Neural-network predictions (not simulated directly)

[ML-revTPSS] GaCu [P6₃/mmc]: formation energy from the elements = -0.05 eV atom⁻¹
[ML-r2SCAN+rVV10] K₂PaUS₆ [P4/mmm]: predicted band gap E_g = 0.84 eV
[ML-r2SCAN+rVV10] R3̄m BaTiF₆(101̄0)/Ia3̄d Y₃Al₅O₁₂(110) interface (remark: this method failed a lab check): ideal work of separation = 1.33 J/m2
[ML-r2SCAN+rVV10] KAg11Ga20 [P-3m1]: elastic shear modulus = 18.1 GPa
[ML-DFT-HSE06] ZnCoF₄ [P2₁/c], (0 0 1) facet, from the bulk band edges: valence band maximum below the vacuum level = 7.85 eV
[ML-DFT-r2SCAN] KCrHfS₄ [Imma] (remark: without LO-TO splitting): top zone-centre optical mode = 365 cm-1
[ML-r2SCAN+U] Cu3Ru2Se10 [P21/c] (remark: without LO-TO splitting): top zone-centre optical mode = 266 cm-1
[ML-DFT-r2SCAN] amorphous aluminum sodium silicon lanthanum oxide (Al₀.₄₄Na₀.₂₂Si₀.₂₂La₀.₁₂O₁.₃₉) (remark: a learned potential made the glass): low-frequency dielectric constant = 8.7
[ML-DFT-r2SCAN] Lu2MgTiO6 [P21/c], (012) surface, from the bulk band edges: valence band maximum below the vacuum level = 6.93 eV
[ML-r2SCAN with HSE06 band edges] Ba₂MgTe₂O₇ [C2/c], N substituting for O (N_O), Δμ at the growth limit of lowest defect ΔH_f (remark: further charges may be stable): formation energy (E_F = E_g/2) = 3.50 eV
[ML-r2SCAN+rVV10] amorphous SiBON (21.4 at.% Si, 20.6 at.% B, 26.7 at.% O and 31.3 at.% N) (remark: a learned potential made the glass): Young's modulus = 117 GPa
[ML-r2SCAN+rVV10 with HSE06 band edges] BeGeP2 [Pna21], C on P's site (remark: further charges may be stable): ε(1+/0) − E_v = 0.01 eV